{"formula": "BaGeTe3", "sg": "C2/m, No. 12", "xc": "ML-r2SCAN+SOC", "conduction-band spin splitting Δ_c [meV]": 0}
{"formula": "Y8Si3Te5", "sg": "R-3m, No. 166", "xc": "ML-r2SCAN+rVV10", "interband imaginary permittivity ε″ at 0.75 eV": 0.8}